Estimates, from a fitted model

# ML-estimated static dielectric constant; ML-estimated Debye temperature θ_D [K]; ML-estimated bulk modulus [GPa]; ML-estimated highest phonon frequency [cm⁻¹]
Li₂NaZn₂H₅C₄O₁₄ | 7.3 424 43.9 2724
Li2Cu3H8S4O16 | 5.7 376 34.7 2806
Mg₀.₁₅Fe₀.₈₅O [Fm3̄m, No. 225] | 16.8 496 159 536
Au1 K1 O12 P4 | 5.3 317 28.9 1259
EuTiSbO6 | 22.4 465 156 797
TlHo(MoO4)2 | 13.9 277 71 917
Bi1 Ca4 O10 P3 | 12.4 395 76 1091
PrTaO4 | 21.6 404 156 816
Bi3 Ca4 Gd1 O10 [Cm, No. 8] | 19.9 314 72 655
La2Ti3PbO10 | 100 430 127 842
Ca1 O6 Pb1 Zr2 | 65 457 140 772
Na1.5Li0.5O | 9.2 546 56 399
K₃Sb₀.₉₈As₀.₀₂ | 9.7 176 13.7 139
Pt(NO₃)₂ (platinum dinitrate) [P2₁/c, No. 14] | 5.1 241 25.1 1562
Sr5Ta3.38Nb0.62O15 [P-3m1] | 34.1 387 128 903
Ca1 Ge1 O5 Sn1 | 14.6 459 112 859
As1 F1 S2 | 9.1 186 12.7 532
Ba₂NbCr₀.₀₀₁InMo₀.₀₁₉O₆.₀₆ | 30.9 456 152 798
Co1 Ga2 Ho2 O10 Sm2 | 16.7 424 160 734
TlC₆H₅N₂O₆ [P2₁/c, No. 14] | 5.9 249 15.6 3176
Lu0.35Gd0.65VO4 | 11.2 395 130 895
In1 N4 Tb3 | 35.3 428 162 519
Bi2 O16 Pd1 S4 | 10.8 278 34.1 1275
SrGd2Ta2Te3O15 | 26.9 346 89 853
Fe1 Mg1 O9 Si2 Sr3 | 9.9 482 112 971
F12 Ni3 Rh2 | 5.1 390 78 603
Ba3 Fe1 O9 Ta2 | 29.4 390 148 797
Ba1 In1 Mn1 O5 Pr1 | 21.5 363 119 646
N2 O7 Sr1 Zn1 | 6.3 299 38.9 1481
Ce3 Cl3 Fe4 O18 W3 | 14.5 310 86 917
HGd(WO4)2 [C2/c] | 12.1 325 114 1382
O6 Te1 Zn1 Zr1 [P2₁2₁2, No. 18] | 16.1 473 162 756